Within ML-r²SCAN, a Cd/InP(110) Schottky junction is found to have an interface energy of 0.5 J/m². a V3Sn/SiGe(100) Schottky junction was studied in ML-r²SCAN, where its interface energy equals 0.6 J/m². SrSi on AlGaN2(0001) was studied in ML-r²SCAN, where its interface energy equals 1.0 J/m². Within ML-r²SCAN, a TaSi2/AlP(001) Schottky junction is found to have an interface energy of 1.8 J/m². Within ML-r²SCAN, a Pt2Ga3/InAs(110) Schottky junction is found to have an interface energy of 0.7 J/m². Nb6C5 on AlAs(110) was studied in ML-r²SCAN, where its interface energy equals 1.4 J/m². a Ti3AlC2/4H-SiC(000-1) Schottky junction was studied in ML-r²SCAN, where its interface energy equals -1.5 J/m². Within ML-r²SCAN, a NbB/CdS(000-1) Schottky junction is found to have an interface energy of 0.8 J/m². Ca5Si3 on AlN(10-10) was studied in ML-r²SCAN, where its interface energy equals 1.5 J/m². Within ML-r²SCAN, an YPb3/4H-SiC(000-1) Schottky junction is found to have an interface energy of 1.3 J/m². a NiSi/AlSb(001) Schottky junction was studied in ML-r²SCAN, where its interface energy equals 1.1 J/m². an Er5Si3/Si(100) Schottky junction, with Au segregated at the interface was studied in ML-r²SCAN, where its interface energy equals 0.3 J/m². an YGe/O-terminated diamond(110) Schottky junction was studied in ML-r²SCAN, where its interface energy equals -3.6 J/m². Within ML-r²SCAN, a TiRu/F-terminated diamond(110) Schottky junction is found to have an interface energy of -3.5 J/m². Within ML-r²SCAN, a Ti5Si3/ZnO(0001) Schottky junction is found to have an interface energy of -2.0 J/m². a FePt/BAs(110) Schottky junction was studied in ML-r²SCAN, where its interface energy equals 1.7 J/m². NbAl3 on CdSe(0001) was studied in ML-r²SCAN, where its interface energy equals 0.8 J/m². Within ML-r²SCAN, Y5Si3 on Ga2AsP(001) is found to have an interface energy of -1.1 J/m². Within ML-r²SCAN, an AuAl2/BP(001) Schottky junction is found to have an interface energy of 1.3 J/m². Within ML-r²SCAN, a ZrSi2/CdSe(0001) Schottky junction is found to have an interface energy of -0.7 J/m². ScRu on diamond(110) was studied in ML-r²SCAN, where its interface energy equals 3.1 J/m². a TiIr/β-Ga2O3(010) Schottky junction was studied in ML-r²SCAN, where its interface energy equals -1.1 J/m². a ZrIr2/CdS(000-1) Schottky junction was studied in ML-r²SCAN, where its interface energy equals 0.2 J/m². Within ML-r²SCAN, Sc2Pt on 6H-SiC(000-1) is found to have an interface energy of 1.2 J/m².